Estimated by a model fitted to DFT

According to ML-r2SCAN+rVV10, a TbZn(111)/ZrB2(11-20) stack has a work per unit area to separate the interface into two free surfaces of 3.19 J m-2. At the ML-r2SCAN+rVV10 level, P63/mmc Be(0001) on Pnma SrZnO2(100) (remark: this method failed a lab check: work of separation) shows a work per unit area to separate the interface into two free surfaces of 1.8 J m-2.